Output of a DFT surrogate (not simulated directly).

ML-r²SCAN+rVV10 gives WSi2(001) on ErAuSn(100) (remark: this method failed a lab check) an interface separation energy of 2.28 J m-2.